ML estimates for possibly hypothetical materials (not simulated directly)

According to ML-r2SCAN+rVV10, single-layer MoSSe (S side down) contacted by WSi2(110) has an unrelaxed work of separation W_sep of 1.08 J/m2.
According to ML-r2SCAN+rVV10, monolayer GeSe on Zr(10-10) has an unrelaxed work of separation W_sep of 5.18 J/m2.